Machine-learning estimates, not calculations

We ran ML-estimated HSE06 on tin on the silicon site next to an interstitial vanadium atom in 3C-silicon carbide and found that its complex binding energy (Sn_Si^{×} + vanadium_i^{••} ⇌ (Sn_Si-vanadium_i)^{••}, positive means attraction) is 0.14 eV.

When one Mg atom in place of a host Hf atom as a nearest neighbour of one Lu atom in place of a host Hf atom in monoclinic HfO2 is calculated with ML-HSE06, the E_B (neutral) is 0.86 eV.